ML-r2SCAN predicts that monoclinic Ca6Mg2Ta12ZnO36 (P21, No. 4) (remark: without LO-TO splitting) has a highest phonon wavenumber at q = 0 (without LO–TO splitting) of 859 cm⁻¹.

ML-r2SCAN with HSE06 band edges gives NbN deposited on 4H-SiC(000-1) (remark: this method failed a lab check) an n-type barrier height of 1.3 eV.

ML-r2SCAN predicts that the point defect Vac(Zn)× in cubic YZn13 (Fm-3c, No. 226) (Zn-rich) has a defect formation energy of 0.4 eV.

ML-HSE06 predicts that monoclinic K3BiY2S6 (C2/m, No. 12) has a predicted bandgap of 3.5 eV.